ML estimates for materials that may not exist.

- La2Mg3O11PtSr3 in P2_1/c: ML-r2SCAN meta-GGA stiffness matrix element C66 71 GPa
- C4Si3Y5 in P4/mbm: ML-r2SCAN meta-GGA T_lum (film thickness 10 nm) 36 %
- Nb4IrPdRuRh in P3m1: ML-r2SCAN meta-GGA Poisson's ratio ν 0.35
- Y2MnAs (yttrium manganese arsenide) in R-3m: ML-r²SCAN+rVV10 hyperbolic window width 0.00 eV